* LiInP2O7 in P21: ML-DFT-HSE06 predicted bandgap energy 6.28 eV
* orthorhombic In2PbS4 in Pnma: ML-DFT-HSE06 predicted bandgap energy 2.20 eV